Estimates from a network trained on simulations for known or invented materials

Calculations on K2ZnSiSe4 (I-42m) with an ML model of an optimally tuned hybrid with spin-orbit coupling yield an estimated energy band gap of 4.05 eV. Calculations on the potassium cerium niobium oxide K₃CeNb₂O₈ (No. 164) with ML-HSE06 yield an estimated energy band gap of 3.60 eV. Calculations on the zirconium titanium nitride ZrTi₂N₃ (No. 12) with ML-r²SCAN yield a bulk modulus B of 276 GPa. With ML-r²SCAN, we obtain for ordered Mg₂Zn₂CuAs₁.₂P₁.₈ (No. 15) an ε∞ of 13.1. Calculations on ZnS (001) covered by V₃Pd with ML-r²SCAN yield an interface energy of 0.66 J/m^2. Calculations on S vacancy in ZnMg2S3 (Fdd2) with ML-HSE06 (remark: further charges may be stable) yield a charge-state transition level (0/1−) referenced to the VBM of 3.86 eV. With ML-r2SCAN+rVV10, we obtain for R-3m RbYS2(10-14) on P41212 SiO2(001) (remark: this method failed a lab check) an interfacial work of separation of 1.30 J/m^2. With ML-r²SCAN, we obtain for Sr₅Al₁₅In₃₆Pt₁₂O₈ (No. 164) a bulk modulus B of 86 GPa.